Machine-learning estimates, not calculations

Formula; Symmetry; Case; Method; Result
GeO2; P3121; H migration by the interstitial mechanism, α-quartz, charge -1; ML-estimated HSE06; kinetic barrier to long-range diffusion 0.56 eV
wurtzite BeO; -; Na_Be–V_Be pair carrying total charge -3; ML-HSE06; energy barrier for diffusion (excluding formation) 2.23 eV
Al2O3; C2/m; diffusing Fe interstitials, q = 0, θ-phase; surrogate r2SCAN; rate-limiting migration barrier 0.15 eV
HfO2; -; mobile interstitial Ru with charge 0, polar orthorhombic; surrogate HSE06; migration energy 2 eV
SiC; -; 0 state of I on Si moving with a neighbouring V_Si, 3C; ML-r2SCAN; migration enthalpy 4.32 eV
InGaZnO4; -; interstitial Co carrying total charge 0, ordered crystalline; surrogate r2SCAN; migration barrier 0.44 eV
ZnSe; F-43m; Sb in interstitial configuration carrying total charge -1, zinc-blende; ML-r2SCAN; hopping barrier for long-range diffusion 0.75 eV
orthorhombic NiSi; -; vacancy-assisted Y on Ni sites (with V_Ni); estimated r2SCAN; migration barrier 2.37 eV
WS2; -; +1 state of the Ta interstitial, bulk 2H; surrogate HSE06; long-range migration barrier 1.54 eV
Sc2O3; Ia-3; Te migration by the interstitial mechanism, bixbyite, charge 0; ML-r2SCAN; migration barrier 1.37 eV
wurtzite AlN; -; diffusing Ti interstitials, q = +1; estimated HSE06; migration energy 2.08 eV
C; Fd-3m; +1 state of C-site Au with an adjacent C vacancy, diamond-cubic; surrogate r2SCAN; kinetic barrier to long-range diffusion 8.43 eV
TiO2; I41/amd; Ni migration by the vacancy mechanism, anatase, on Ti's site, paired with a vacancy of Ti, charge +2; ML-HSE06; migration barrier 2.51 eV
ZrO2; -; interstitial Ti in charge state +4, tetragonal; ML-predicted r2SCAN; migration barrier 2.15 eV
LaAlO3; R-3c; +2 state of the interstitial Co atom, rhombohedral; surrogate r2SCAN; activation energy for migration 2.41 eV
MgO; Fm-3m; interstitial I atoms in charge state +1, rock-salt; ML-estimated r2SCAN; migration barrier 1.07 eV